Estimated by a model fitted to DFT

GaN, complex of a carbon dopant on a nitrogen site and a carbon interstitial defect (C_N–C_i) by ML-DFT-HSE06 (remark: shallow levels aren't counted) → acceptor ionization energy (0/1-) 2.7 eV
anatase TiO2 (I41/amd), Ba on Ti's site next to interstitial K by surrogate DFT-HSE06 (remark: shallow levels aren't counted) → double donor level (2+/1+) above Ev 0.84 eV
β-Ga2O3 (#12), complex of a lithium dopant on a gallium site and a molybdenum dopant on a gallium site (Li_Ga–Mo_Ga) by estimated DFT-HSE06 (remark: shallow levels aren't counted) → double acceptor level (1-/2-) above Ev 4.08 eV
ordered Hf0.5Zr0.5O2 (#7), complex of a tantalum dopant on a hafnium site and a tantalum dopant on a hafnium site (Ta_Hf–Ta_Hf), an ordered alloy by ML-estimated DFT-HSE06 (remark: shallow levels aren't counted) → transition level (4-/6-) above Ev 5.55 eV
InP, complex of an arsenic dopant on an indium site and a silicon dopant on a phosphorus site (As_In–Si_P) by ML-DFT-HSE06 (remark: shallow levels aren't counted) → acceptor ionization energy (0/1-) 1.18 eV
ferroelectric orthorhombic HfO2, complex of a lanthanum dopant on a hafnium site and a tungsten dopant on a hafnium site (La_Hf–W_Hf) by surrogate DFT-HSE06 (remark: shallow levels aren't counted) → double donor level (2+/1+) above Ev 0.45 eV
4H-SiC, complex of a magnesium dopant on a silicon site and a niobium dopant on a silicon site (Mg_Si–Nb_Si) by ML-DFT-HSE06 (remark: shallow levels aren't counted) → donor level (1+/0) above Ev 0.28 eV
bixbyite In2O3, complex of a lithium dopant on an indium site and a chlorine interstitial defect (Li_In–Cl_i) by estimated DFT-HSE06 (remark: shallow levels aren't counted) → donor level (1+/0) above Ev 0.77 eV
hexagonal La2O3, complex of a rhenium dopant on a lanthanum site and a sodium interstitial defect (Re_La–Na_i) by ML-predicted DFT-HSE06 (remark: shallow levels aren't counted) → transition level (4+/3+) above Ev 1.72 eV
sapphire (Al2O3), complex of an iodine dopant on an oxygen site and a beryllium interstitial defect (I_O–Be_i) by ML-estimated DFT-HSE06 (remark: shallow levels aren't counted) → transition level (3+/1+) above Ev 5.35 eV
GaAs, complex of a sodium dopant on a gallium site and a gallium vacancy (Na_Ga–V_Ga) by estimated DFT-HSE06 (remark: shallow levels aren't counted) → transition level (3-/4-) above Ev 1.15 eV
AlN, complex of a molybdenum dopant on an aluminum site and a cobalt interstitial defect (Mo_Al–Co_i) by ML-estimated DFT-HSE06 (remark: shallow levels aren't counted) → donor level (1+/0) above Ev 3.79 eV
2H-MoS2 (P63/mmc), N on S's site next to a vacancy of Mo by ML-predicted DFT-HSE06 (remark: shallow levels aren't counted) → triple acceptor level (2-/3-) above Ev 1.27 eV
MgO, complex of a boron dopant on a magnesium site and a nitrogen interstitial defect (B_Mg–N_i) by estimated DFT-HSE06 (remark: shallow levels aren't counted) → acceptor ionization energy (0/1-) 6.03 eV
CdTe, complex of a copper dopant on a cadmium site and a cadmium vacancy (Cu_Cd–V_Cd) by surrogate DFT-HSE06 (remark: shallow levels aren't counted) → double acceptor level (1-/2-) above Ev 0.86 eV
baddeleyite (ZrO2), complex of an iron interstitial defect and a native oxygen interstitial (Fe_i–O_i) by ML-DFT-HSE06 (remark: shallow levels aren't counted) → double acceptor level (1-/2-) above Ev 4.16 eV